hexagonal CdO(112̄0) covered by cubic K₂SnCl₆(110), lattice match 3 by ML-r2SCAN+rVV10 with HSE06 band edges => valence offset (film less substrate) -1.8 eV
CH₅PO₃N₂ in P1̄, #2 by ML-r2SCAN+rVV10 => mean electron effective mass 4 electron masses
ScSnAg(101̄0) surface in P6₃/mmc, #194 by ML-r2SCAN => work function 4.4 eV
GaRu/HfO₂ gate stack by ML-r2SCAN (remark: a learned potential made the glass; this method failed a lab check) => effective work function 4.0 eV
Cs₂PtF₆ in P3̄m1, #164 by ML-r2SCAN => estimated band gap 3.3 eV
AgCuNiF₆ in C2/c, #15 by ML-r2SCAN+U => hole mass 4 m_e
NaVMoO₆ in P1, #1 by ML-r2SCAN+rVV10 => estimated band gap 2.6 eV
Ni3GeSe2S3 in P-1 by ML-r2SCAN+rVV10 => estimated band gap 0.1 eV